Task: estimate the ML-DFT-r2SCAN result for BaMg2Ni9 (R-3m, No. 166).
Answer: r2SCAN plasma frequency 3.04 eV

Task: estimate the ML-DFT-r2SCAN result for Ti5Nb (P-62m).
Answer: bare plasma frequency ω_pl 3.34 eV

Task: estimate the ML-r2SCAN+rVV10 result for Mo10H4AgN2Se8 (Pnnm, No. 58).
Answer: bare plasma frequency ω_pl 1.43 eV

Task: estimate the ML-r2SCAN, from the Fermi surface result for SrPd2Ga (Pmmn, No. 59).
Answer: direction-averaged plasma frequency 4.70 eV

Q: What does ML-DFT-r2SCAN give for Ba2AgGa3 (Fmmm)?
A: The bare plasma frequency ω_pl is 2.97 eV.

Task: estimate the ML-DFT-r2SCAN result for Sc2ZnAl9 (P4/mmm, No. 123).
Answer: bare plasma frequency ω_pl 5.56 eV

Q: What does ML-DFT-r2SCAN give for YNi2In (P4/m, No. 83)?
A: The bare plasma frequency ω_pl is 3.44 eV.

Q: What does ML-DFT-r2SCAN give for Au2In3Al9 (Immm, No. 71)?
A: The bare plasma frequency ω_pl is 6.33 eV.